compound & space group & case & method & remark & (+/0) defect level above the top of the valence band [eV] \\
\hline
Li$_2$AgAs & Cmcm, no. 63 & As on the Ag site (AsAg) & ML-HSE06 hybrid DFT & further charges may be stable & 0.26 \\
FrCdSiTe$_5$As & C2/m, no. 12 & Te vacancy (VTe) & ML-r2SCAN+rVV10 with HSE06 band edges & further charges may be stable & 0.45 \\
Sr3Ga2P4 & C2/c & interstitial Ga & ML-r2SCAN with HSE06 band edges & further charges may be stable & 1.39 \\
Cs$_2$LiAl$_3$F$_{12}$ & R-3m, no. 166 & O at the F position (OF) & ML-r2SCAN with HSE06 band edges & further charges may be stable & 1.56 \\
Sm$_3$Au$_3$Bi$_4$ & I-43d, no. 220 & Zr at the Sm position (ZrSm) & ML-HSE06 hybrid DFT & further charges may be stable; 4f levels left out & 0.75 \\
Cu$_3$PS$_4$ (copper(I) tetrathiophosphate) & Pmn2$_1$, no. 31 & Sc at the Cu position (ScCu) & ML-r2SCAN with HSE06 band edges & further charges may be stable & 1.17 \\
Cs$_4$Dy$_4$SeS$_7$ & P2$_1$/c, no. 14 & S self-interstitial ($\mathrm{S_{i}}$) & ML-r2SCAN+rVV10 with HSE06 band edges & further charges may be stable; 4f levels left out & 0.35 \\
Ag2CdGeTe2Se2 & C2 & interstitial H & ML-HSE06 hybrid DFT & further charges may be stable & 0.78 \\
Ba$_5$Pt$_2$O$_9$ & P321, no. 150 & H at an interstitial site ($\mathrm{H_{i}}$) & ML-r2SCAN with HSE06 band edges & further charges may be stable & 2.03 \\
InZr$_2$(PO$_4$)$_3$ & R-3c, no. 167 & vanadium at the In position & ML-r2SCAN with HSE06 band edges & further charges may be stable & 2.87 \\
YSc$_2$N$_3$ & P-3m1, no. 164 & C at the N position (CN) & ML-HSE06 hybrid DFT & further charges may be stable & 0.16 \\
BaWO$_4$ (barium tungsten oxide) & I4$_1$/a, no. 88 & F at the O position (FO) & ML-DD-RSH-CAM & further charges may be stable & 5.64 \\
MgSnSb$_2$ & I-42d, no. 122 & Sb on the Mg site (SbMg) & ML-r2SCAN with HSE06 band edges & further charges may be stable & 0.83 \\
La$_2$GaAlO$_6$ & P2$_1$/c, no. 14 & La on the Ga site (LaGa) & ML-HSE06 hybrid DFT & further charges may be stable & 0.67 \\
ordered ZnTe$_{0.5}$Se$_{0.5}$ & R3m, no. 160 & Al at the Zn position (AlZn) & ML-HSE06 hybrid DFT & further charges may be stable & 1.54 \\
CaMoO$_4$ (calcium molybdenum oxide) & I4$_1$/a, no. 88 & H at an interstitial site ($\mathrm{H_{i}}$) & ML-HSE06 hybrid DFT & further charges may be stable & 3.69 \\
Li$_2$MgGe$_2$Te$_4$ & R-3m, no. 166 & Mg on the Ge site (MgGe) & ML-r2SCAN+rVV10 with HSE06 band edges & further charges may be stable & 0.01 \\
GdAlO$_3$ (gadolinium orthoaluminate) & P6$_3$/mmc, no. 194 & Si at the Al position (SiAl) & ML-r2SCAN with HSE06 band edges & further charges may be stable & 5.19 \\
Ba5Mg4Ge3F30 & R-3 & F vacancy & ML-HSE06 hybrid DFT & further charges may be stable & 6.19 \\
KCdSb & P4/nmm, no. 129 & W at the Sb position (WSb) & ML-r2SCAN+rVV10 with HSE06 band edges & further charges may be stable & 0.20 \\
GaAl3As4 & Pm & As on Ga's site & ML-HSE06 hybrid DFT & further charges may be stable & 0.96 \\
Na3Te2AsP2Se4 & P-1 & Na on Te's site & ML-r2SCAN with HSE06 band edges & further charges may be stable & 0.85 \\
BaYCuTe$_3$ & Cmcm, no. 63 & Zr at the Y position (ZrY) & ML-HSE06 hybrid DFT & further charges may be stable & 0.82 \\
Ag$_2$FeGeS$_4$ & I-4, no. 82 & Ag on the S site (AgS) & ML-HSE06 hybrid DFT & further charges may be stable & 1.07 \\